* HfPb/a-SiO2 stack: ML-DFT-r2SCAN (remark: a learned potential made the glass; this method failed a lab check) metal gate effective work function 4.16 eV
* largely disordered Pt3Ni/a-ZrO2 stack: ML-DFT-r2SCAN (remark: a learned potential made the glass; this method failed a lab check) metal gate effective work function 5.05 eV
* crystalline IrSi on amorphous ZrO2 with 4.5 O/nm² between them: ML-DFT-r2SCAN (remark: a learned potential made the glass; this method failed a lab check) metal gate effective work function 4.42 eV
* largely disordered Si3Ni/a-HfO2 stack: ML-DFT-r2SCAN (remark: a learned potential made the glass; this method failed a lab check) metal gate effective work function 3.75 eV
* La3Si/a-Al2O3 stack: ML-DFT-r2SCAN (remark: a learned potential made the glass; this method failed a lab check) metal gate effective work function 3.33 eV
* BaZr on amorphous ZrO2: ML-DFT-r2SCAN (remark: a learned potential made the glass; this method failed a lab check) metal gate effective work function 3.56 eV
* Cu3Hf/a-ZrO2 stack: ML-DFT-r2SCAN (remark: a learned potential made the glass; this method failed a lab check) metal gate effective work function 3.87 eV
* CdMg/a-HfO2 stack: ML-DFT-r2SCAN (remark: a learned potential made the glass; this method failed a lab check) metal gate effective work function 3.29 eV
* crystalline TaC on amorphous HfSiO4: ML-DFT-r2SCAN (remark: a learned potential made the glass; this method failed a lab check) metal gate effective work function 4.24 eV
* CuHf/a-ZrO2 stack: ML-DFT-r2SCAN (remark: a learned potential made the glass; this method failed a lab check) metal gate effective work function 3.74 eV
* largely disordered Pb3Ga/a-ZrO2 stack: ML-DFT-r2SCAN (remark: a learned potential made the glass; this method failed a lab check) metal gate effective work function 4.03 eV
* crystalline Ag3Zr/a-HfO2 stack: ML-DFT-r2SCAN (remark: a learned potential made the glass; this method failed a lab check) metal gate effective work function 3.78 eV